Machine-learning estimates, not calculations

| formula | theory | work of interfacial separation [J m⁻²] |
|---|---|---|
| P4/mbm V3B2(201) on Fm-3m Ni(100) | surrogate r²SCAN+rVV10 | 5.09 |